We used a machine-learned model to estimate what the named method would give for every value below; these are not calculations or measurements. Some random noise has been added.

The estimated r2SCAN prediction for the interface segregation energy (lowest-energy interface site minus semiconductor bulk site) of a single Hf interstitial at the interface that SiGe(110) forms with Cr3Si (remark: an idealized interface) is -3.1 eV.
Here the best-site segregation energy for Pd at an interstitial site in the interfacial region of PtSn2 (relaxed from COD 1539835)/Si(001) (remark: an idealized interface) is given by estimated r2SCAN as -1.3 eV.
For a system consisting of substitutional S on the Si site at the boundary between SiGe(110) and a film of Sc3Si5 (remark: an idealized interface), the estimated r2SCAN dopant segregation energy (positive if the dopant prefers the semiconductor interior to every interface site) is -3.62 eV.
For reference, the estimated r2SCAN dopant segregation energy (positive if the dopant prefers the semiconductor interior to every interface site) for a single Ti interstitial sitting between the RhGa (relaxed from COD 1540930) film and the SiGe(110) surface (remark: an idealized interface) is -2.1 eV.
With estimated r2SCAN, the minimum segregation energy (interface minus semiconductor interior, at the most favourable site) for a single S interstitial at the interface between amorphous Si0.9Ge0.1O2 and Si(001) (remark: an idealized interface; a learned potential made the glass) is about -1.5 eV.
